{"compound": "MgCs2HF3(011) slab", "space_group": "#71", "method": "ML-r²SCAN+rVV10", "VBM depth below vacuum [eV]": 4.18}
{"compound": "Sb2SeS2", "space_group": "Pnma", "system": "(203) surface", "method": "ML-r²SCAN+rVV10", "VBM depth below vacuum [eV]": 5.52}